Machine-learning estimates, not calculations

## monoclinic HfO2, Na on Hf's site next to Ta on Hf's site
estimated HSE06 results
defect-pair binding energy for Na_Hf(+1) + Ta_Hf(+1) → Na_Hf–Ta_Hf(+2): -0.12 eV